Estimates from a network trained on simulations for known or invented materials (not first-principles results):

Ti<sub>6</sub>Zn<sub>5</sub>In (P4/mmm)
functional: ML-r2SCAN meta-GGA
predicted band-gap energy: 0.0 eV

IrPd3Si2 (Pmc21)
functional: ML-r2SCAN meta-GGA
predicted band-gap energy: 0.0 eV